These calculated values have been blurred a little, so none is exact

compound	symmetry	system	theory	remark	result
Hf0.5Zr0.5O2 in hafnia's polar orthorhombic form, with Hf and Zr in alternate (001) planes	-	complex of substitutional tungsten on the hafnium sublattice and a missing zirconium atom	approximate HSE06	some electrons of W_Hf–v_Zr(-8) may be the host's own; W_Hf–v_Zr(-8) may not be converged; the host may rearrange around W_Hf–v_Zr(-8); some electrons of W_Hf(-4) may be the host's own; v_Zr can rearrange into a lower defect; a level of W_Hf–v_Zr may be missing	binding energy (positive if they attract) (W_Hf(-4) + v_Zr(-4) → W_Hf–v_Zr(-8)) -0.96 eV
monoclinic HfO2	P21/c	Ba on Hf's site next to a vacancy of O	approximate HSE06	-	association energy for Ba_Hf(-2) + v_O(-1) → Ba_Hf–v_O(-3) 0.51 eV
monoclinic ZrO2	-	complex of La in place of one Zr atom and a Mg_Zr substitution	approximate HSE06	the host may rearrange around La_Zr–Mg_Zr(0); the host may rearrange around La_Zr–Mg_Zr(-1)	ε(0/-1) above the valence band maximum 1.21 eV
rock-salt MgO	-	Ga_Mg-N_O pair	approximate HSE06	-	E_B (neutral) 4.61 eV
low quartz (SiO2)	-	P atom occupying a Si site next to a vacant O site	approximate HSE06	-	reaction energy gain for P_Si(0) + v_O(0) → P_Si–v_O(0) 1.19 eV
α-Al2O3	-	nearest-neighbour configuration of Cu at an interstitial site and Mg occupying one Al site	approximate HSE06	the host may rearrange around Mg_Al–Cu_i(-2); Mg_Al–Cu_i can rearrange into a lower defect	transition level above valence band (0/-2) 7.61 eV
4H-SiC	-	nearest-neighbor pair of scandium in place of one silicon atom and an aluminum atom occupying a silicon site	approximate HSE06	-	-1/-2 transition level relative to the CBM (downward) 2.07 eV
AlN	-	Pt interstitial [0], wurtzite	approximate r2SCAN	-	hopping barrier for long-range diffusion (within the (0 0 1) plane) 1.09 eV
β-Ga2O3	C2/m	Zn on Ga's site next to a vacancy of Ga	approximate HSE06	Zn_Ga–v_Ga(+2) can rearrange into a lower defect; the host may rearrange around Zn_Ga–v_Ga(+2); Zn_Ga–v_Ga(+1) can rearrange into a lower defect; the host may rearrange around Zn_Ga–v_Ga(+1); Zn_Ga–v_Ga can rearrange into a lower defect	ε(+2/+1) − E_V 0.84 eV
orthorhombic Si2N2O	-	interstitial H next to interstitial H	approximate HSE06	the host may rearrange around H_i–H_i(-2)	0/-2 level below the conduction band minimum 1.28 eV
BeO	-	+1 state of the interstitial Ag atom, wurtzite	approximate r2SCAN	In r2SCAN a form with the displaced host atom further from the guest, or the host further rearranged, lies up to 0.2 eV below the lowest compact form	diffusion barrier (within the (0 0 1) plane) 1.05 eV
InGaZnO4	-	interstitial S in charge state 0, ordered crystalline	approximate r2SCAN	-	energy barrier for diffusion (excluding formation) (along [0 1 0]) 0.35 eV
hafnon, HfSiO4	-	H_i defect adjacent to substitutional P on the Si site	approximate HSE06	some electrons of P_Si–H_i(-4) may be the host's own; the host may rearrange around P_Si–H_i(-6); some electrons of P_Si–H_i(-6) may be the host's own; P_Si–H_i(-6) may not be converged	-4/-6 ionization level above the VBM 6.54 eV
zinc-blende SiGe	F-43m	one P atom in place of a host Ge atom paired with the Sn_Ge substitutional defect at nearest-neighbour distance, an ordered alloy	approximate HSE06	P_Ge–Sn_Ge(+1) can rearrange into a lower defect; Sn_Ge(0) can rearrange into a lower defect	complex binding energy for total charge +1 -0.22 eV
wurtzite GaN	-	complex of In at a Ga site and Si on the Ga site	approximate HSE06	-	binding energy for E_F pinned at the valence band's top 0.26 eV
sphalerite ZnTe	-	N_Te substitution next to a missing Te atom	approximate HSE06	the host may rearrange around N_Te–v_Te(-1); N_Te–v_Te can rearrange into a lower defect	transition level above valence band (+1/-1) 1.18 eV
silicon	-	Bi on Si's site next to Sb on Si's site	approximate HSE06	-	transition level below conduction band (+2/+1) 0.45 eV
zinc-blende InP	F-43m	P-on-In substitution with substitutional P on the In site as its nearest neighbour	approximate HSE06	-	(+2/0) level measured from the valence band maximum 1.8 eV
germanium	-	mobile interstitial Sb with charge +1	approximate HSE06	-	migration barrier (in all three dimensions) 0.83 eV
CaF2	Fm-3m	1NN complex of the Ca monovacancy with a single H interstitial	approximate HSE06	the host may rearrange around v_Ca–H_i(+1)	+1/0 charge-state transition energy above the VBM 1.27 eV
diamond	-	N on C's site next to P on C's site	approximate HSE06	-	binding energy of the complex formed via N_C(+1) + P_C(+1) → N_C–P_C(+2) -0.74 eV
Cu2O	Pn-3m	In interstitial [+1], cuprite	approximate HSE06	-	kinetic barrier to long-range diffusion (in all three dimensions) 0.3 eV
3C-GaP	-	substitutional magnesium on the gallium sublattice next to tellurium at a phosphorus site	approximate HSE06	-	fixed-charge binding energy (q = 0) 0.44 eV
bulk 2H-WSe2	-	complex of the Ta_W substitutional defect and N occupying one Se site at nearest-neighbour separation	approximate HSE06	-	ε(-1/-2) referenced to the valence band edge 1.05 eV